Machine-learning estimates, not calculations

Compound & Space group & System & Functional & Remark & Result \\
\hline
α-quartz silica & - & As–Li complex ($\mathrm{As_{Si}}$–$\mathrm{Li_{Si}}$) & estimated HSE06 & shallow levels aren't counted & trap depth E$_{c}$ − E$_{t}$ (2+/+) 7.35 eV \\
monoclinic zirconia & P2$_{1}$/c, #14 & Ag–Cl complex ($\mathrm{Ag_{Zr}}$–$\mathrm{Cl_{O}}$) & ML-HSE06 & - & pair binding energy for ($\mathrm{Ag_{Zr}}$–$\mathrm{Cl_{O}}$) (q = 0) from $\mathrm{Ag_{Zr}}$ (q = -1) + $\mathrm{Cl_{O}}$ (q = +1) (positive = bound) 1.59 eV \\
rutile tin dioxide & P4$_{2}$/mnm, #136 & C–H complex ($\mathrm{C_{O}}$–$\mathrm{H_{i}}$) & ML-HSE06 & - & pair binding energy for ($\mathrm{C_{O}}$–$\mathrm{H_{i}}$) (q = 0) from $\mathrm{C_{O}}$ (q = -1) + $\mathrm{H_{i}}$ (q = +1) (positive = bound) 1.15 eV \\
HfO2 & Pca21 & P on O's site next to interstitial Na & surrogate HSE06 & - & pair binding energy for Fermi level in the middle of the gap (positive = bound) 0.41 eV \\
sinoite (disilicon dinitride oxide) & - & S–Sn complex ($\mathrm{S_{N}}$–$\mathrm{Sn_{Si}}$) & ML-predicted HSE06 & - & pair binding energy for neutral pair from neutral constituents (positive = bound) 1.32 eV \\
4H-silicon carbide & - & Be–O complex ($\mathrm{Be_{C}}$–$\mathrm{O_{i}}$) & surrogate HSE06 & - & pair binding energy for ($\mathrm{Be_{C}}$–$\mathrm{O_{i}}$) (q = +1) from $\mathrm{Be_{C}}$ (q = +1) + $\mathrm{O_{i}}$ (q = 0) (positive = bound) 2.95 eV \\
wurtzite aluminum nitride & P6$_{3}$mc, #186 & Hf–Na complex ($\mathrm{Hf_{Al}}$–$\mathrm{Na_{Al}}$) & ML-estimated HSE06 & shallow levels aren't counted & trap depth E$_{c}$ − E$_{t}$ (0/-) 4.35 eV \\
wurtzite zinc oxide & P6$_{3}$mc, #186 & Ti–Zn complex ($\mathrm{Ti_{Zn}}$–$\mathrm{Zn_{i}}$) & estimated HSE06 & shallow levels aren't counted & trap level E$_{t}$ − E$_{v}$ (4+/3+) 1.42 eV \\
IGZO (InGaZnO$_{4}$) & P2/m, #10 & Ba–Hf complex ($\mathrm{Ba_{Zn}}$–$\mathrm{Hf_{Zn}}$), an ordered alloy & ML-predicted HSE06 & - & pair binding energy for neutral pair from neutral constituents (positive = bound) 0.2 eV \\
C & Fd-3m & B on C's site next to vanadium (V, which isn't a vacancy) on C's site & ML-estimated HSE06 & shallow levels aren't counted & trap level E$_{t}$ − E$_{v}$ (+/0) 0.5 eV \\
germanium-I & - & Cl–K complex ($\mathrm{Cl_{Ge}}$–$\mathrm{K_{i}}$) & ML-estimated HSE06 & - & pair binding energy for neutral pair from neutral constituents (positive = bound) 1.12 eV \\
beta-gallium oxide & - & Cr–N complex ($\mathrm{Cr_{i}}$–$\mathrm{N_{i}}$) & ML-estimated HSE06 & - & pair binding energy for ($\mathrm{Cr_{i}}$–$\mathrm{N_{i}}$) (q = +1) from $\mathrm{Cr_{i}}$ (q = +1) + $\mathrm{N_{i}}$ (q = 0) (positive = bound) 1.67 eV \\
wurtzite GaN & P63mc & Ta on Ga's site next to interstitial Mn & estimated HSE06 & - & pair binding energy for ($\mathrm{Ta_{Ga}}$–$\mathrm{Mn_{i}}$) (q = 0) from $\mathrm{Ta_{Ga}}$ (q = 0) + $\mathrm{Mn_{i}}$ (q = 0) (positive = bound) 0.94 eV \\
zinc-blende InP & F-43m & Se on P's site next to interstitial Cl & estimated HSE06 & shallow levels aren't counted & trap level E$_{t}$ − E$_{v}$ (2+/0) 0.47 eV \\
zinc-blende gallium arsenide & F$\bar{4}$3m, #216 & Cl–Fe complex ($\mathrm{Cl_{As}}$–$\mathrm{Fe_{Ga}}$) & surrogate HSE06 & - & pair binding energy for neutral pair from neutral constituents (positive = bound) 1.41 eV \\
diamond cubic silicon & - & pair made of N at an interstitial site and vanadium at an interstitial site & ML-estimated HSE06 & - & pair binding energy for Fermi level at the valence band maximum (positive = bound) 1.2 eV \\
cubic boron arsenide & - & Nb–H complex ($\mathrm{Nb_{B}}$–$\mathrm{H_{i}}$) & surrogate HSE06 & - & pair binding energy for ($\mathrm{Nb_{B}}$–$\mathrm{H_{i}}$) (q = +1) from $\mathrm{Nb_{B}}$ (q = +1) + $\mathrm{H_{i}}$ (q = 0) (positive = bound) 1.47 eV \\
cubic calcium fluoride & - & C–Cu complex ($\mathrm{C_{Ca}}$–$\mathrm{Cu_{i}}$) & surrogate HSE06 & - & pair binding energy for Fermi level at the conduction band minimum (positive = bound) 2.5 eV \\
bixbyite scandium oxide & - & interstitial vanadium diffusion, q = +2 & ML-r2SCAN & - & migration barrier 2.09 eV \\
ceria (CeO$_{2}$) & Fm$\bar{3}$m, #225 & Ga–La complex ($\mathrm{Ga_{Ce}}$–$\mathrm{La_{Ce}}$) & surrogate HSE06 & shallow levels aren't counted & trap level E$_{t}$ − E$_{v}$ (0/2-) 1.08 eV \\
GaSb & F-43m & W migration by the interstitial mechanism, zinc-blende, charge +2 & ML-predicted HSE06 & - & migration barrier 1.27 eV \\
rhombohedral lanthanum aluminate & R$\bar{3}$c, #167 & Re–Cl complex ($\mathrm{Re_{La}}$–$\mathrm{Cl_{i}}$) & estimated HSE06 & - & pair binding energy for Fermi level at the conduction band minimum (positive = bound) 1.08 eV \\
wurtzite beryllium oxide & P6$_{3}$mc, #186 & C–Mg complex ($\mathrm{C_{O}}$–$\mathrm{Mg_{Be}}$) & surrogate HSE06 & shallow levels aren't counted & trap level E$_{t}$ − E$_{v}$ (+/0) 3.18 eV \\
rutile germanium dioxide & - & P–Ti complex ($\mathrm{P_{Ge}}$–$\mathrm{Ti_{Ge}}$) & ML-HSE06 & shallow levels aren't counted & trap depth E$_{c}$ − E$_{t}$ (+/-) 0.14 eV \\
bixbyite indium oxide & Ia$\bar{3}$, #206 & Y–vacancy complex ($\mathrm{Y_{In}}$–$\mathrm{Va_{In}}$) & ML-HSE06 & - & pair binding energy for ($\mathrm{Y_{In}}$–$\mathrm{Va_{In}}$) (q = 0) from $\mathrm{Y_{In}}$ (q = 0) + $\mathrm{Va_{In}}$ (q = 0) (positive = bound) 0.33 eV \\
ordered Hf$_{0.5}$Zr$_{0.5}$O$_{2}$ & Pc, #7 & Be–Fe complex ($\mathrm{Be_{Hf}}$–$\mathrm{Fe_{i}}$), an ordered alloy & surrogate HSE06 & - & pair binding energy for neutral pair from neutral constituents (positive = bound) 5.87 eV \\
ZnTe & F-43m & Ta migration by the interstitial mechanism, zinc-blende, charge 0 & ML-HSE06 & - & migration barrier 1.37 eV \\
α-tin monoxide & - & Ga–Zr complex ($\mathrm{Ga_{Sn}}$–$\mathrm{Zr_{Sn}}$) & ML-HSE06 & shallow levels aren't counted & trap depth E$_{c}$ − E$_{t}$ (0/-) 0.38 eV \\
2H-molybdenum disulfide & - & Na–O complex ($\mathrm{Na_{Mo}}$–$\mathrm{O_{S}}$) & ML-predicted HSE06 & shallow levels aren't counted & trap level E$_{t}$ − E$_{v}$ (-/2-) 0.76 eV \\
tungstenite (tungsten disulfide) & P6$_{3}$/mmc, #194 & Si–Cl complex ($\mathrm{Si_{S}}$–$\mathrm{Cl_{i}}$) & ML-HSE06 & - & pair binding energy for ($\mathrm{Si_{S}}$–$\mathrm{Cl_{i}}$) (q = +1) from $\mathrm{Si_{S}}$ (q = 0) + $\mathrm{Cl_{i}}$ (q = +1) (positive = bound) 1.17 eV \\
alpha-Al2O3 & R-3c & Sn on Al's site next to Y on Al's site & surrogate HSE06 & - & pair binding energy for neutral pair from neutral constituents (positive = bound) 0.13 eV \\
A-type lanthanum oxide & - & Al–Ni complex ($\mathrm{Al_{La}}$–$\mathrm{Ni_{i}}$) & ML-predicted HSE06 & - & pair binding energy for Fermi level at the conduction band minimum (positive = bound) 0.51 eV \\